Estimates, from a fitted model

# ML-estimated elastic stiffness constant C33 [GPa]
Fe2S3, 120
SrIBr, 38
Mn₁₅Ge₂₆, 190
Mo₃Ti₂Sr, 150
Li₂SiCl₆, 33
Ni₂Al₄FeTm₂ (I4/mmm), 180
Fe₃Te₇, 170
RhBiBa₃O₆, 170
F₂, 11
CdYb₄Na₂S₈, 90
GaSbTe₄, 47
Cr₂.₄₈Au₂.₅₂, 200
Ru₀.₀₄Rh₀.₉₆, 430
Ti₀.₉Ca₀.₁Os₆Ge₆, 420
Bi₂GaTlSe₅, 62
Mn₂Ba₃I₃F₇, 44
NdTl₀.₀₁Co₀.₉₉O₃, 310
Cd₀.₂Bi₀.₈ (R3̄m), 65
Mg0.029Ti0.0203Hf0.0087Al0.942N, 340
ordered Zr₀.₂₅Ti₀.₇₅, 170
Rb2MgF4, 80
CdClF, 59
EuIO₄, 110
ordered Cs₁.₅Na₀.₅CrO₄, 52